Within ML-r2SCAN+rVV10, Cmc21 Si2N2O(110) on Pbcn CaNb2O6(100) (remark: this method failed a lab check) is found to have an interfacial work of separation of 1.84 J m-2. Within ML-r2SCAN+rVV10, Pnma CaZrO3(010) on Cmcm Ta3N5(001) (remark: this method failed a lab check) is found to have an interfacial work of separation of 2.43 J m-2. hexagonal GaN (11-20) deposited on ZnTe (110) was studied in ML-r2SCAN+rVV10 (remark: this method failed a lab check), where its interfacial work of separation equals 0.61 J m-2. AlGaAs2 (001) [zincblende (100)] deposited on Bi2TeO6 (010) was studied in ML-r2SCAN+rVV10 (remark: this method failed a lab check), where its interfacial work of separation equals 1.71 J m-2. Within ML-r2SCAN+rVV10, MgI2 (0001) deposited on Bi2O2Se (103) (remark: this method failed a lab check) is found to have an interfacial work of separation of 0.27 J m-2. Within ML-r2SCAN+rVV10, Sr4P2O (101) deposited on Cu (111), coincidence cell 2 (remark: this method failed a lab check) is found to have an interfacial work of separation of 1.44 J m-2. Within ML-r2SCAN+rVV10, CuGaO2 (01-12) deposited on Ag3PO4 (100) (remark: this method failed a lab check) is found to have an interfacial work of separation of 1.22 J m-2. Within ML-r2SCAN+rVV10, TbAs (100) deposited on Cu3TaS4 (110) (remark: this method failed a lab check) is found to have an interfacial work of separation of 0.88 J m-2. Within ML-r2SCAN+rVV10, Mg (0001) deposited on MoO3 (100) (remark: this method failed a lab check) is found to have an interfacial work of separation of 3.20 J m-2. Within ML-r2SCAN+rVV10, Ca4Bi2O (001) deposited on SeO2 (110) [P4_12_12] (remark: this method failed a lab check) is found to have an interfacial work of separation of 1.08 J m-2. Within ML-r2SCAN+rVV10, β-W (111) deposited on InP (111)B (remark: this method failed a lab check) is found to have an interfacial work of separation of 4.18 J m-2. trigonal SiO2 (10-10) deposited on InPO4 (112) was studied in ML-r2SCAN+rVV10 (remark: this method failed a lab check), where its interfacial work of separation equals 2.39 J m-2. Within ML-r2SCAN+rVV10, I41/amd Sn(101) on P3121 BaZnO2(0001) (remark: this method failed a lab check) is found to have an interfacial work of separation of 1.28 J m-2. Te (10-10) deposited on CoF2 (100) was studied in ML-r2SCAN+rVV10 (remark: this method failed a lab check), where its interfacial work of separation equals 0.28 J m-2. Within ML-r2SCAN+rVV10, hexagonal GaN (0001)A deposited on Nb4AlC3 (0001) (remark: this method failed a lab check) is found to have an interfacial work of separation of 4.44 J m-2. Within ML-r2SCAN+rVV10, MgSiN2 (100) deposited on LuVO4 (110) (remark: this method failed a lab check) is found to have an interfacial work of separation of 1.71 J m-2. Sn (100) deposited on CdO (100) was studied in ML-r2SCAN+rVV10 (remark: this method failed a lab check), where its interfacial work of separation equals 0.88 J m-2. Y5Si3 (10-10) deposited on PbS (100) was studied in ML-r2SCAN+rVV10 (remark: this method failed a lab check), where its interfacial work of separation equals 2.04 J m-2. Within ML-r2SCAN+rVV10, TbAs (100) deposited on SrTiO3 (100), coincidence cell 2 (remark: this method failed a lab check) is found to have an interfacial work of separation of 1.20 J m-2. Within ML-r2SCAN+rVV10, rhombohedral Ga2O3 (0001) deposited on SrS (111) (remark: this method failed a lab check) is found to have an interfacial work of separation of 1.47 J m-2. Pt (110) deposited on SnO2 (100) was studied in ML-r2SCAN+rVV10 (remark: this method failed a lab check), where its interfacial work of separation equals 1.52 J m-2. BaB2Se6 (001) deposited on V8N (110) was studied in ML-r2SCAN+rVV10 (remark: this method failed a lab check), where its interfacial work of separation equals 3.29 J m-2. Within ML-r2SCAN+rVV10, Ta2AlC (0001) deposited on BaMoO4 (101) (remark: this method failed a lab check) is found to have an interfacial work of separation of 1.21 J m-2. Within ML-r2SCAN+rVV10, BP (110) deposited on Bi2SiO5 (110) (remark: this method failed a lab check) is found to have an interfacial work of separation of 1.24 J m-2. P63/mcm Zr5Al3C(10-10) on Pnma NiSi(111) was studied in ML-r2SCAN+rVV10 (remark: this method failed a lab check), where its interfacial work of separation equals 3.61 J m-2. Within ML-r2SCAN+rVV10, Ta (110) deposited on SrZnOS (010) [Cmcm] (remark: this method failed a lab check) is found to have an interfacial work of separation of 1.60 J m-2. BiScO3 (010) deposited on PbTi3O7 (001) was studied in ML-r2SCAN+rVV10 (remark: this method failed a lab check), where its interfacial work of separation equals 1.65 J m-2. Mg (0001) deposited on SiS2 (010) was studied in ML-r2SCAN+rVV10 (remark: this method failed a lab check), where its interfacial work of separation equals 0.15 J m-2. P63/mmc RhTe(10-10) on Cmcm Ta3N5(110) was studied in ML-r2SCAN+rVV10 (remark: this method failed a lab check), where its interfacial work of separation equals 0.64 J m-2. P63/mmc NiAs(10-10) on P63/mcm Y5Si3(0001) was studied in ML-r2SCAN+rVV10 (remark: this method failed a lab check), where its interfacial work of separation equals 2.67 J m-2. MgF2 (110) deposited on GaP (110) was studied in ML-r2SCAN+rVV10 (remark: this method failed a lab check), where its interfacial work of separation equals 0.43 J m-2. Within ML-r2SCAN+rVV10, Al (111) deposited on InGaAs2 (100) [zincblende (110)] (remark: this method failed a lab check) is found to have an interfacial work of separation of 0.93 J m-2.